# Properties predicted by machine learning for known or invented materials (not calculations)

[ML-r2SCAN meta-GGA] Hf5Ru8Ga5 intermetallic (No. 65): bulk modulus B0 = 201 GPa
[ML-r2SCAN meta-GGA] Co5Pd (C2/m): estimated E_gap = 0.00 eV
[ML-r2SCAN meta-GGA] ScMnCu4 intermetallic (No. 216), (1 1 0) surface plane: γ_surf = 1.73 J/m²
[ML-r2SCAN meta-GGA] Sc2Rh4O9 (scandium rhodium oxide) (No. 165), (10-12) surface plane: γ_surf = 1.75 J/m²
[ML-r2SCAN on a learned potential's paths] ZrGe2 (zirconium germanide) (No. 63), Ge diffusion via vacancies, path: the easiest: diffusion energy barrier = 0.27 eV
[ML-DFT-LDA] MnFe2Ir5 intermetallic (No. 55), (1 1 1) surface plane: γ_surf = 3.06 J/m²
[ML-r2SCAN+rVV10 with HSE06 band edges] CaTe (100) [Fm-3m] covered by B4C (010) [Cm]: valence band discontinuity ΔEv (positive if higher in the film) = -0.65 eV
[ML-r2SCAN meta-GGA] non-crystalline Ge17Sb10Se73 (remark: a learned potential made the glass): εs = 10.8
[ML-r2SCAN+D3] non-crystalline Ge49Si4Se47 (remark: a learned potential made the glass): per-atom formation energy = -0.11 eV atom⁻¹
[ML-r2SCAN with hybrid band edges] Zr0.7Al0.3O1.35N0.34/InP heterojunction (remark: a learned potential made the glass; this method failed a lab check): conduction band discontinuity (insulator minus the semiconductor) = 1.90 eV
[ML-r2SCAN meta-GGA] Sr21B6N20 (Pm): elastic shear modulus = 25.2 GPa
[ML-r2SCAN+rVV10 with HSE06 band edges] In3GaAs4 (indium gallium arsenide) (No. 215), Sn substituting for In, in the growth limit that most favours this defect (remark: further charges may be stable): formation energy for EF in the middle of the band gap = -0.26 eV